Predictions of a model fitted to DFT for real and hypothetical materials (not first-principles results):

ML-PBEsol with spin–orbit coupling run on Y2Ir3Au (P-31c) finished: electron-phonon resistivity at 300 K = 81 μΩ-cm